Surrogate-model predictions

ML-r2SCAN run on Ba2AgGa6 [C2/m] finished: ε2^inter(1.5 eV) = 29.0